Estimated by a model fitted to DFT

Calculations on K2HgO2(110) [I4/mmm] covered by ZrTe2(0001) [P-3m1] with surrogate r2SCAN+rVV10 (remark: this method failed a lab check: work of separation) yield a work of separation of 0.29 J/m². Calculations on Na(110) [Im-3m] covered by RuAl(110) [Pm-3m] with surrogate r2SCAN+rVV10 yield a work of separation of 1.45 J/m². With surrogate r2SCAN+rVV10, we obtain for YGe(010) [Cmcm] covered by LaNi2(111) [Fd-3m] a work of separation of 2.01 J/m². With surrogate r2SCAN+rVV10, we obtain for LuRh2(111) [Fd-3m] covered by Ni3Ge(111) [Pm-3m] a work of separation of 4.12 J/m².